crystal & theory & GB segregation free energy [eV] \\
\hline
Al dissolved in Rh at 700 K & ML-r2SCAN & -0.17 \\
H dissolved in Cu at 900 K & ML-r2SCAN & -0.19 \\
F dissolved in Al at 550 K & ML-r2SCAN & -0.76 \\
Mg dissolved in Ti at 550 K & ML-r2SCAN & -0.17 \\
V in Co at 750 K & ML-r2SCAN & -0.18 \\
Tl dissolved in Ni at 750 K & ML-r2SCAN & -0.97 \\
Ga dissolved in Cu at 500 K & ML-r2SCAN & -0.23 \\
Li dissolved in Au at 650 K & ML-r2SCAN & -0.08 \\
Re dissolved in Pt at 850 K & ML-r2SCAN & 0.00 \\
C dissolved in Pd at 850 K & ML-r2SCAN & -0.21 \\
S dissolved in Cu at 500 K & ML-r2SCAN & -1.00 \\
Tl dissolved in Pt at 400 K & ML-r2SCAN & -0.49 \\